ML estimates (not simulated directly)

According to ML-r²SCAN, the (100) surface of Ga2O3 (space group C2/m) (from the bulk band edges) has an ionization energy of 7.28 eV.
According to ML-HSE, the molybdic anhydride(041) surface (space group Cmcm) (from the bulk band edges) has an ionization energy of 9.09 eV.
At the ML-r²SCAN level, the Os3Si4P3(321) surface (space group Im-3m) (from the bulk band edges) shows an ionization energy of 5.10 eV.
According to ML-r²SCAN, the CaZrSi2S7(001) surface (space group C2) (from the bulk band edges) has an ionization energy of 7.02 eV.
At the ML-HSE level, the Y2Mg3Cd3Te7S2(110) surface (space group Pmn21) (from the bulk band edges) shows an ionization energy of 5.95 eV.
According to ML-HSE, the (001) surface of Ac6Sc2Ge3S17 (space group Pnma) (from the bulk band edges) has an ionization energy of 5.25 eV.
At the ML-r²SCAN level, the MgBeSe2(101) surface (space group I-42d) (from the bulk band edges) shows an ionization energy of 6.34 eV.
At the ML-r2SCAN+rVV10 level, the caesium tetrachlorogallate(001) surface (space group Pnma) (from the bulk band edges) shows an ionization energy of 8.00 eV.
According to ML-HSE, the Na6CoTeS3(10-10) surface (space group P63mc) (from the bulk band edges) has an ionization energy of 3.60 eV.
At the ML-r²SCAN level, the sodium antimony hexafluoride(110) surface (space group Fm-3m) (from the bulk band edges) shows an ionization energy of 10.74 eV.
At the ML-HSE level, the Bi2TiO5(101) surface (space group Pnma) (from the bulk band edges) shows an ionization energy of 5.87 eV.
According to ML-HSE, the (100) surface of Ba3Ta3Cr2Ga3Sn3S21 (space group Pmm2) (from the bulk band edges) has an ionization energy of 5.12 eV.